At the ML-r2SCAN level, W₃Pd₃MoGa₉Ba₆ (space group Fmmm, #69) shows a plasma energy of 2.20 eV.
According to ML-r2SCAN, CuRaAsO₄ (space group Imma, #74) has an average electron effective mass of 0.53 m_0.
At the ML-r2SCAN+rVV10 level, amorphous 56SiO₂-24BaO-20ZnO (mol%) (remark: a learned potential made the glass) shows an energy of formation ΔE_f of -2.87 eV/atom.
At the ML-r2SCAN+rVV10 level, the monolayer MoSi₂N₄/Cd (0001) interface shows an unrelaxed W_sep of 0.35 J m⁻².
At the ML-r2SCAN+rVV10 with HSE06 band edges level, a TiGe₂ (111)/ZnGeAs₂ (101) stack (remark: this method failed a lab check) shows a Schottky barrier height for electrons of 0.72 eV.
According to ML-r2SCAN+rVV10, Cs₂SiSeS₂ (space group C2/m, #12) has an effective mass of a hole (m*_h) of 3.3 m_0.
At the ML-r2SCAN+rVV10 level, the (111) surface of GaPd₂Ba (space group Pnma, #62) shows a workfunction of 2.71 eV.
According to ML-r2SCAN+rVV10, Fm-3m Na2O(110) on Pnma SrSnO3(010) (remark: this method failed a lab check) has a work of interfacial separation of 2.07 J m⁻².
At the ML-r2SCAN level, the (101) surface of GaTbO₃ (space group Pnma, #62) shows a surface energy of 1.59 J m⁻².
At the ML-r2SCAN level, Rh₂CsSe₂ (space group I4/mmm, #139) shows a bulk modulus of 49.8 GPa.
According to ML-r2SCAN+rVV10 with HSE06 band edges, a LiGa (110)/As₂Se₃ (010) stack (remark: this method failed a lab check) has a Schottky barrier height for electrons of 0.92 eV.
According to ML-r2SCAN, a-HfSiO₄ covered by crystalline Ta (remark: a learned potential made the glass; this method failed a lab check) has an eWF of 4.08 eV.
At the ML-r2SCAN level, ScZn₂Si (space group Fm3̄m, #225) shows a room-temperature resistivity of 15.0 micro-ohm cm.
At the ML-r2SCAN+rVV10 with HSE06 band edges level, Im-3m Nb(110) on R-3m LaCuO2(01-12) (remark: this method failed a lab check) shows a Schottky barrier height for electrons of 1.13 eV.
At the ML-r2SCAN+rVV10 level, I4/mmm In(001) on P6/mmm TaB2(10-12) (remark: this method failed a lab check) shows a work of interfacial separation of 2.47 J m⁻².
At the ML-r2SCAN level, GaTlSr₂ (space group P2₁/m, #11) shows a plasma energy of 1.93 eV.